Estimated by a model fitted to DFT

Q: What does surrogate r2SCAN+rVV10 give for the cubic TiRu(110)/hcp Os(10-11) interface?
A: The work of separation is 5.7 J/m².

Q: What does surrogate r2SCAN+rVV10 give for the hexagonal Tb(0001)/cubic ScS(100) interface?
A: The work of separation is 1.6 J/m².

Q: What does surrogate r2SCAN+rVV10 give for the hexagonal Nb2GaC(0001)/rhombohedral RbDyO2(0001) interface (remark: this method failed a lab check: work of separation)?
A: The work of separation is 0.5 J/m².

Task: estimate the surrogate r2SCAN+rVV10 result for Pm-3m PrMg(100) on F-43m BeSe(110) (remark: this method failed a lab check: work of separation).
Answer: work of separation 1.1 J/m²

Task: estimate the surrogate r2SCAN+rVV10 result for the monoclinic CuAl(11-2)/hexagonal YCu5(11-21) interface.
Answer: work of separation 3 J/m²

Q: What does surrogate r2SCAN+rVV10 give for the hexagonal NbSe2(0001)/trigonal CaO2H2(0001) interface (remark: this method failed a lab check: work of separation)?
A: The work of separation is 0.4 J/m².

Task: estimate the surrogate r2SCAN+rVV10 result for the hexagonal TaSi2(10-10)/cubic CdTe(110) interface (remark: this method failed a lab check: work of separation).
Answer: work of separation 1.4 J/m²

Q: What does surrogate r2SCAN+rVV10 give for the hexagonal Hf5Si3(10-11)/β-Mo2N(100) interface?
A: The work of separation is 3.5 J/m².

Q: What does surrogate r2SCAN+rVV10 give for the hexagonal Ti3Se4(10-10)/cubic SnF3(110) interface (remark: this method failed a lab check: work of separation)?
A: The work of separation is 1.5 J/m².

Task: estimate the surrogate r2SCAN+rVV10 result for the cubic TmMg(110)/trigonal TiSe2(0001) interface.
Answer: work of separation 2.2 J/m²

Task: estimate the surrogate r2SCAN+rVV10 result for the α-Ti3SiC2(0001)/CaCu5-type ThIr5(0001) interface.
Answer: work of separation 6.4 J/m²

Task: estimate the surrogate r2SCAN+rVV10 result for the tetragonal CoSn2(101)/cubic TmMg(110) interface.
Answer: work of separation 2.4 J/m²